Approximate values from a learned model.

Task: estimate the ML-r2SCAN and PBEsol+U result for NaInCr<sub>4</sub>S<sub>8</sub> (F-43m, cubic).
Answer: ω<sub>LO</sub>,max 380 1/cm

Task: estimate the ML-DFT-r2SCAN result for Gd<sub>4</sub>SnO (Cmcm, orthorhombic).
Answer: Poisson's ratio 0.282

Q: What does ML-r2SCAN with HSE06's shift give for amorphous Ba80Ta16Zr4 oxide (remark: a learned potential made the glass; this method failed a lab check)?
A: The n (λ = 633 nm) is 1.947.

Task: estimate the ML-DFT-r2SCAN result for Zr<sub>8</sub>Zn<sub>2</sub>C<sub>3</sub>N<sub>3</sub> (P-3m1, trigonal).
Answer: real part ε<sub>1</sub> of the complex permittivity for 633 nm light -1.0